Neural-network predictions for real and hypothetical materials (not calculations)

[ML-DFT-r2SCAN] B2 H10 In2 N2 O18 Pa4 in P-1: optical reflectivity at photon energies below Eg = 0.094
[ML-DFT-r2SCAN] Hg1 O2 Rb2 in I4/mmm: optical reflectivity at photon energies below Eg = 0.071
[ML-DFT-r2SCAN] B3 Mg1 O7 Y1 in Cmme: optical reflectivity at photon energies below Eg = 0.082
[ML-DFT-HSE06] C3 Mg8 O16 Si1 in R-3m: optical reflectivity at photon energies below Eg = 0.0568
[ML-DFT-HSE06] F6 Mg1 Pd1 in R-3: optical reflectivity at photon energies below Eg = 0.0552
[ML-DFT-r2SCAN] Na1 S2 Tm1 in I41md: optical reflectivity at photon energies below Eg = 0.139
[ML-DFT-HSE06] Ag1 Cs2 F6 Ru1 in R-3m: optical reflectivity at photon energies below Eg = 0.0528
[ML-DFT-r2SCAN] AgCu7Ga8O16 in Pnna: optical reflectivity at photon energies below Eg = 0.157
[ML-r²SCAN+U and HSE06] Na2 Ni1 O4 Si1 in Pc: optical reflectivity at photon energies below Eg = 0.0569
[ML-DFT-r2SCAN] Ac1 O10 Y5 Zn1 in P21/c: optical reflectivity at photon energies below Eg = 0.112
[ML-r²SCAN and HSE06] Cu3 O9 W2 in Pnma: optical reflectivity at photon energies below Eg = 0.099
[ML-r²SCAN+U and HSE06] K1 Mn1 O5 P1 in Pna21: optical reflectivity at photon energies below Eg = 0.096
[ML-DFT-HSE06] Ba1 Ca3 Mn4 O12 in Pm: optical reflectivity at photon energies below Eg = 0.183
[ML-DFT-HSE06] Gd2 Ge1 O4 Se1 in Pbcm: optical reflectivity at photon energies below Eg = 0.142
[ML-DFT-r2SCAN] Al2 Cd3 Mg2 S7 Se1 in Pmmn: optical reflectivity at photon energies below Eg = 0.135
[ML-DFT-HSE06] Bi2 O5 Pb1 in C2/c: optical reflectivity at photon energies below Eg = 0.169
[ML-DFT-HSE06] Cs2SrPu3O12 in P-1: optical reflectivity at photon energies below Eg = 0.102
[ML-PBEsol+U] Ca3 Fe2 S6 in I4/mmm: optical reflectivity at photon energies below Eg = 0.253
[ML-DFT-HSE06] Yb2O3 in P-3m1: optical reflectivity at photon energies below Eg = 0.108
[ML-r²SCAN+U and HSE06] O24 P5 Ti3 W3 in P2/c: optical reflectivity at photon energies below Eg = 0.110
[ML-r²SCAN+U and HSE06] CuCoW2O8 in C2/c: optical reflectivity at photon energies below Eg = 0.154
[ML-DFT-r2SCAN] Rb2BiSbO4 in C2: optical reflectivity at photon energies below Eg = 0.099
[ML-DFT-r2SCAN] Co2 O7 Ti2 in C2/m: optical reflectivity at photon energies below Eg = 0.194
[ML-r²SCAN and HSE06] O6 Ru1 Y3 in R-3: optical reflectivity at photon energies below Eg = 0.123
[ML-r²SCAN+U+rVV10 and HSE06] F8 Hg2 W1 in P-1: optical reflectivity at photon energies below Eg = 0.0653
[ML-DFT-r2SCAN] Be2 Hg1 S3 in Cc: optical reflectivity at photon energies below Eg = 0.181
[ML-DFT-HSE06] Be1 F4 K1 Li1 in P63: optical reflectivity at photon energies below Eg = 0.0240
[ML-r²SCAN and r²SCAN+rVV10] Mg2 O1 S1 in R3m: optical reflectivity at photon energies below Eg = 0.110
[ML-DFT-HSE06] Al1 Au1 F11 Mg1 Pd1 in P21: optical reflectivity at photon energies below Eg = 0.0549
[ML-DFT-HSE06] Cs1 Mo2 O7 Sb1 in P2/c: optical reflectivity at photon energies below Eg = 0.109
[ML-DFT-HSE06] Ba4RhO6 in R-3c: optical reflectivity at photon energies below Eg = 0.132
[ML-r²SCAN and PBEsol+U] Bi1 Fe2 Ga1 S6 in P21/m: optical reflectivity at photon energies below Eg = 0.320